Machine-learning estimates, not calculations

* TaAs(001)/ZrTe(10-10) interface: surrogate r2SCAN+rVV10 work of separation 2.15 J/m2
* Ir<sub>2</sub>Si(100)/ScGe<sub>2</sub>(001) interface: surrogate r2SCAN+rVV10 work of separation 4.33 J/m2